Cr2USi2 [No. 139]
functional: ML-r2SCAN meta-GGA
bulk modulus: 102 GPa

GaAs [No. 216], interstitial Cu atom
functional: an ML model of the study of a defect (r2SCAN, against HSE06's band edges)
remark: further charges may be stable
E_form (mid-gap Fermi level, growth conditions favoring the defect): 1.51 eV

IrSi2 [No. 139], neutral Si-site vacancy, in the silicon-rich limit
functional: ML-r2SCAN meta-GGA
defect formation enthalpy ΔHf: 0.86 eV

Ga4Ru5Ti (102) surface [No. 123]
functional: ML-r2SCAN meta-GGA
WF: 4.64 eV

ordered Mg0.7Cd0.3Se0.2S0.8 (11-20) surface [No. 156]
functional: ML-r2SCAN meta-GGA
VBM depth below vacuum: 5.83 eV

hexagonal BaAgSb(10-10) deposited on cubic SrTiO3(100)
functional: ML-r2SCAN+rVV10 with HSE06 band edges
VBM of BaAgSb relative to SrTiO3: 3.51 eV

K5Na3Ta5Nb3O24 [P1]
functional: ML-r2SCAN meta-GGA
electron band mass: 0.61 m₀

Ga6Ta10C [No. 162]
functional: ML-r2SCAN meta-GGA
bulk modulus: 205 GPa

ScAlP [Cmme], (201) surface
functional: ML-r2SCAN+rVV10
WF: 3.96 eV

NH4Ni(HCO2)3 [P63]
functional: ML-r2SCAN+rVV10
effective hole mass: 8.0 m₀

MnTe2P3 [No. 63]
functional: ML-r2SCAN meta-GGA
shear modulus G: 18.5 GPa

melt-quenched amorphous silicon-nitrogen-oxygen-hydrogen (76 at.% Si, 12 at.% N, 6 at.% O and 6 at.% H, 2.526 g/cc)
functional: ML-r2SCAN+rVV10
remark: a learned potential made the glass
ΔE_form: -0.23 eV atom⁻¹

Ru5Pt4 [I4/mmm]
functional: ML-r2SCAN meta-GGA
bulk modulus: 306 GPa

melt-quenched amorphous Hf-Lu-Si-O (cation ratio Hf:Lu:Si = 71:19:10)
functional: ML-r2SCAN+rVV10
remark: a learned potential made the glass
gravimetric density: 8.75 g/cm3

HgCd2S3 [Cc]
functional: ML-HSE06 hybrid DFT
estimated energy band gap: 1.53 eV

CaAuMnGa2 [P-1]
functional: ML-r2SCAN meta-GGA
bulk modulus: 70 GPa

RaTi5O11 [C2], neutral Ra vacancy, Ra-rich
functional: ML-r2SCAN meta-GGA
defect formation enthalpy ΔHf: 9.76 eV

Lu2Pr2BaO7 [No. 36], Mg incorporated on the Pr sublattice, defect formation energy minimized over growth conditions
functional: ML-r2SCAN with HSE06 band edges
remark: further charges may be stable
midgap formation energy: 0.49 eV

melt-quenched amorphous indium-germanium-antimony-selenium (6 at.% In, 28 at.% Ge, 18 at.% Sb and 48 at.% Se)
functional: ML-r2SCAN+rVV10
remark: a learned potential made the glass
Young's modulus of elasticity: 28.4 GPa

TaScCa2O6 (10-1) surface [No. 11]
functional: ML-r2SCAN meta-GGA
VBM depth below vacuum: 5.23 eV

cubic CoAl(110) on top of trigonal Ta2C(0001)
functional: ML-r2SCAN+rVV10
remark: this method failed a lab check
work of separation: 5.11 J m⁻²

Hf2Ga16Ge3O16 [I-4m2]
functional: ML-r2SCAN meta-GGA
enthalpy of formation: -1.65 eV atom⁻¹

LaBO3 [No. 9]
functional: ML-r2SCAN, quasi-harmonic to first order
r²SCAN orientation-averaged coefficient of linear thermal expansion at 300 K: 9.2 ppm/°C

Ti5BSb3 (10-10) surface [No. 193]
functional: ML-r2SCAN meta-GGA
WF: 4.32 eV

RhAl3Sr16 [No. 204], one aluminum and one rhodium atom with their lattice sites swapped, charge: 0
functional: ML-r2SCAN meta-GGA
antisite pair formation energy (nearby sites): 0.71 eV

NbTi4N5 [No. 87], neutral N-site vacancy, in the nitrogen-rich limit
functional: ML-r2SCAN meta-GGA
defect formation enthalpy ΔHf: 2.54 eV

melt-quenched amorphous Ta-Ge-Bi-La-O (cation ratio Ta:Ge:Bi:La = 48:23:21:8)
functional: ML-r2SCAN+rVV10
remark: a learned potential made the glass
Young's modulus of elasticity: 73 GPa

Mg5YLaSr (110) surface [No. 75]
functional: ML-r2SCAN meta-GGA
WF: 3.18 eV

melt-quenched amorphous Sn-Ga-Hf-O (cation ratio Sn:Ga:Hf = 48:43:9)
functional: ML-r2SCAN meta-GGA
remark: a learned potential made the glass
static relative permittivity εr: 13.9

amorphous SiO2/HfO2 with a mixed-oxide dipole layer (50% La, 50% Li)
functional: ML-r2SCAN meta-GGA
remark: a learned potential made the glass; this method failed a lab check; the HfO2 is largely crystalline
shift in threshold voltage: -0.793 V

Ag3Sn/Si(001) metal-semiconductor junction, with segregated Cl
functional: ML-r2SCAN meta-GGA
interface energy per unit area: 0.63 J m⁻²

Sn3Cr6MgSr8C27 [No. 139]
functional: ML-r2SCAN meta-GGA
Drude plasma frequency: 1.64 eV